Predictions of a model fitted to DFT for known or invented materials.

[ML-r2SCAN+rVV10 with HSE06 band edges] P63/mmc Zr(0001) on P3121 GeO2(10-11) (remark: this method failed a lab check): Schottky barrier to the conduction band = 0.15 eV
[ML-r2SCAN with HSE06 band edges] Zr5Pb3 on InAs(001) (remark: this method failed a lab check): Schottky barrier to the conduction band = -0.47 eV
[ML-r2SCAN] rhombohedral La3Hf4(10-11) slab [#148]: E_vac − EF = 2.96 eV
[ML-r2SCAN+rVV10] bilayer Mg3Te2 (remark: this method failed a lab check): separation energy per unit area = 0.283 J m⁻²
[ML-HSE06] hexagonal barium aluminate (BaAl2O4) [#173]: electronic part of the relative permittivity (εel) = 2.77
[ML-r2SCAN+rVV10] C15H9Cl5N2O [P-1]: effective mass of a hole (m*h) = 8.1 m0
[ML-r2SCAN] Au2Bi/Si (111) contact, with segregated H: interfacial energy σ = 0.30 J m⁻²
[ML-r2SCAN] BaHf(AsO4)2 [C2/m]: effective mass of electrons = 0.66 m0